Estimates, from a fitted model

Columns: ML-estimated elastic constant C11 [GPa]; ML-estimated volume per atom [Å³/atom]; ML-estimated Debye temperature [K]; ML-estimated thermal conductivity [W/(m K)]
Li3EuAs2 = 96, 19.4, 321, 3.3
CoAg3Br3Cl2 = 40.4, 24, 137, 0.41
Tl2ZnTe4 = 41.2, 33, 141, 0.67
Mn2.43Fe0.47Ca0.12Al1.98Si2.95Ti0.05O12 = 305, 9.9, 721, 4.2
CeTi2H6O9 = 122, 9.5, 444, 2.0
Hf0.25Ti0.75C0.97 (space group Fm-3m) = 500, 11.1, 751, 35
La2C2.7225Si0.3025 = 151, 17.8, 350, 2.5
Y2Zr2O7 = 311, 13.1, 582, 2.2
Hf3.75S1.25Mn0.16Sn3 = 194, 20, 254, 4.4
Sc0.47Al0.53N = 320, 11.2, 764, 14
Fe0.48Mn0.52O = 202, 10.8, 460, 5.3
Cu0.98Au0.02 = 171, 11.9, 336, 340
Zn3Er2O6 = 226, 12.9, 395, 6.9
Zn3BN3 = 206, 11.7, 431, 6.9
TaVGa = 282, 15.4, 360, 10
Ag0.94Li0.06F = 84, 14.8, 187, 1.0
La3Rh3W2O15 = 228, 12.8, 363, 2.7
Gd4Mn3O12 = 271, 11.5, 479, 3.4
Mg6Ga6FeMo2 = 133, 17.4, 334, 10
Nd0.8Pr0.2 = 54, 34, 155, 10
ordered Sn2As1.5P1.5 = 98, 23, 246, 10
SrSi3 = 109, 21, 414, 10
AlCrNi = 225, 12.5, 489, 8
Mn23Al23B54 = 449, 8.8, 828, 20